| crystal | space group | system | functional | remark | result |
|---|---|---|---|---|---|
| BaY3Ta9Sn2Pd5 | P6/mmm | - | ML-DFT-r2SCAN | - | modulus of rigidity 43.5 GPa |
| TlAgRuF6 | C2 | - | ML-DFT-r2SCAN | without LO-TO splitting | highest-frequency Γ mode without LO–TO splitting 547 cm-1 |
| Be2Ge2As3P | No. 5 | Be-on-Ge antisite | ML-r²SCAN with HSE06 band edges | further charges may be stable | (−1/0) charge transition level above the VBM 0.03 eV |
| Ca2In3As3Pt6 | Im-3m | - | ML-DFT-r2SCAN | - | plasma frequency 3.11 eV |
| CdZn4Te4S | No. 44 | substitutional Dy impurity at the Cd site | ML-r²SCAN+rVV10 with HSE06 band edges | further charges may be stable; 4f levels left out | (0/+1) charge transition level above the VBM 1.93 eV |
| Cs2RbPaSe4 | No. 10 | - | ML-G0W0 with spin-orbit coupling | - | predicted energy gap 2.62 eV |
| a-Nb0.8Ba0.2O2.2 gate dielectric on 4H-SiC | - | - | ML-r²SCAN with hybrid band edges | a learned potential made the glass; this method failed a lab check | ΔEc (Nb0.8Ba0.2O2.2 relative to 4H-SiC) -0.16 eV |
| palladium (Pd) | - | dilute Sn impurity | ML-DFT-r2SCAN | - | enthalpy of solution from the pure element -2.04 eV |
| hafnium (Hf) | No. 194 | dilute Ir impurity | ML-DFT-r2SCAN | - | enthalpy of solution from the pure element -0.38 eV |
| Fe3Ni6B(102) slab | No. 11 | - | ML-DFT-r2SCAN | - | work function φ 4.72 eV |
| Ca2NiTa2O8 | No. 15 | - | ML-r²SCAN+U | - | B0 127 GPa |
| interface of In0.4375Ga0.5625As0.625P0.375 with Al0.0625Ga0.9375As0.625Sb0.375 on a (001) InP substrate | - | - | ML-HSE06 with spin–orbit coupling | this method failed a lab check | barrier height for holes going from In0.4375Ga0.5625As0.625P0.375 to Al0.0625Ga0.9375As0.625Sb0.375 -0.38 eV |